Machine-learning estimates, not calculations

Compound; Case; Functional; E_bind (N_O^-1 + Va_Hf^-4 ⇌ (N_O-Va_Hf)^-5, positive = bound) [eV]
baddeleyite-type hafnium oxide; vacant Hf site paired with N replacing O (Va_Hf–N_O); ML-estimated HSE; -1.02